Estimates, from a fitted model

For each compound: ML-estimated band gap [eV]; ML-estimated enthalpy of formation [eV/atom]; ML-estimated volume per atom [Å³ per atom]; ML-estimated compression modulus [gigapascals]
AlCo4O8 | 1.57 -1.65 9.5 200
CoPb2(PO5)2 (No. 14) | 2.40 -1.80 12.7 80
FeW0.92Mo0.08O4 | 1.74 -2.00 11.4 150
Y5NO7 | 3.94 -3.56 14.1 150
TcSe2Cl12 | 2.02 -0.54 27 11
SrZrV0.75P1.25O8 | 3.21 -3.05 13.5 75
Ca3O0.03N1.97 | 1.66 -0.96 18.4 80
Al0.539V2.25P0.75Te4 (No. 176) | 0.07 -0.53 24 56
Sn0.9Ti0.1O2 (No. 136) | 3.84 -2.10 11.7 210
K0.08Ag1.92SeO4 | 2.78 -0.65 14.8 53
RbGaTe2 | 1.70 -0.83 35 18
Al3As2P | 2.16 -0.68 22 79
Ag2SiS3 | 2.77 -0.49 21 54
Rb2Pb0.92Ni0.08O3 | 1.65 -1.37 21 38
Gd2Se0.9S0.1Te2 | 1.06 -1.77 30 54
Bi2S2.82Se0.18 | 1.14 -0.31 25 37